# Machine-learning estimates for materials that may not exist (not simulated directly)

I-43d Bi4Si3O12(100) on Fm-3m Cs2PbCl6(110) | ML-r2SCAN+rVV10 with HSE06 band edges | valence offset (film less substrate): 0.84 eV